| compound | space group | system | method | remark | result |
|---|---|---|---|---|---|
| amorphous Sn53Y25La22 oxide | - | - | ML-r2SCAN+rVV10 | a learned potential made the glass | dens. 6.15 g/cc |
| Mg2SrTi2O7 | Fmm2 | (010) surface | ML-DFT-r2SCAN | - | ionization potential 5.84 eV |